A fitted model's guesses.

ML-DFT-r2SCAN gives the (11-1) surface of MnZrN2 in P2/c a specific surface energy of 1.27 J m-2.